Machine-learning estimates, not calculations

compound; symmetry; case; method; remark; result
m-HfO2; -; Ca-for-Hf substitution complexed with an interstitial N atom (Ca_Hf–N_i); estimated hybrid DFT (HSE06); shallow levels aren't counted; charge-state transition level (3−/5−) referenced to the VBM 4.14 eV
theta-Al2O3; -; Lu-for-Al substitution complexed with an O monovacancy (LuAl–VO); estimated hybrid DFT (HSE06); shallow levels aren't counted; charge-state transition level (2+/0) referenced to the VBM 3.37 eV
4H-SiC; P63mc; I-for-C substitution complexed with a Si monovacancy (IC–VSi); ML-estimated hybrid DFT (HSE06); shallow levels aren't counted; charge-state transition level (1+/0) referenced to the VBM 1.75 eV
monoclinic ZrO2; P21/c; Sr on Zr's site next to Ta on Zr's site; estimated hybrid DFT (HSE06); shallow levels aren't counted; charge-state transition level (1+/1−) referenced to the VBM 1.09 eV